Rough figures, taken from calculations and perturbed at random

At the approximate HSE06 level, Y substituting for Hf immediately neighbouring the Nb_Hf substitutional defect in monoclinic HfO2 (space group P21/c) shows a 0/-1 thermodynamic level below the CBM of 2.17 eV.